{"formula": "CdPt3O4", "sg": "P42/mnm", "xc": "ML-HSE", "estimated electronic band gap [eV]": 0.3}
{"formula": "Ti3Tc2Pd (115)", "sg": "P4/mmm", "xc": "ML-r²SCAN", "work function [eV]": 4.4}
{"formula": "amorphous Ba46Mg37Ni17 oxide", "xc": "ML-r2SCAN+rVV10", "remark": "a learned potential made the glass", "formation energy E_f [eV/atom]": -2.6}
{"formula": "BaLaGe6 (0001)", "sg": "P-6m2", "xc": "ML-RPBE", "DFT-RPBE adsorption energy E_ads of S [eV]": -1.1}